Compound, Symmetry, Functional, E_f [eV/atom]
Co9Fe6Ge4Ta2, Pmma, ML-r²SCAN, -0.16